Surrogate-model predictions

Crystal, Method, Remark, Work of separation (WoS) [J/m2]
rhombohedral GeSb2Te4(0001) covered by hexagonal Ti2GaC(0001), surrogate r2SCAN+rVV10, this method failed a lab check: work of separation, 2.4
cubic Au(111) covered by tetragonal Mo5Ge3(100), surrogate r2SCAN+rVV10, -, 2.33
cubic GaSb(100) covered by tetragonal Mo2N(101), surrogate r2SCAN+rVV10, this method failed a lab check: work of separation, 3.32
rhombohedral RbTmO2(0001) covered by cubic YPt3(110), surrogate r2SCAN+rVV10, this method failed a lab check: work of separation, 0.61
cubic CoSi2(110) covered by cubic TiRu(100), surrogate r2SCAN+rVV10, -, 4.53
tetragonal WSi2(001) covered by cubic Pd(110), surrogate r2SCAN+rVV10, -, 4.7
cubic PdCu3(100) covered by tetragonal Pt2Si(112), surrogate r2SCAN+rVV10, -, 3.21
orthorhombic SrN6(011) covered by cubic PdGa(110), surrogate r2SCAN+rVV10, this method failed a lab check: work of separation, 0.45
hexagonal TlInS2(10-10) covered by cubic Cu(100), surrogate r2SCAN+rVV10, this method failed a lab check: work of separation, 1.25
orthorhombic LaYO3(100) covered by cubic Pd(111), surrogate r2SCAN+rVV10, this method failed a lab check: work of separation, 1.63
orthorhombic Nb5B6(010) covered by tetragonal Fe2B(001), surrogate r2SCAN+rVV10, -, 4.57
cubic BP(110) covered by cubic LaTe(100), surrogate r2SCAN+rVV10, this method failed a lab check: work of separation, 1.42
trigonal Ta2N(0001) covered by hexagonal Er(0001), surrogate r2SCAN+rVV10, -, 4.16
P63/mmc SrAgP(0001) on P-3m1 HfS2(0001), surrogate r2SCAN+rVV10, -, 1.05
hexagonal Cd(10-10) covered by cubic Au(100), surrogate r2SCAN+rVV10, -, 2.28
Pm-3m ScPt(110) on R-3m RbNdO2(0001), surrogate r2SCAN+rVV10, this method failed a lab check: work of separation, 0.42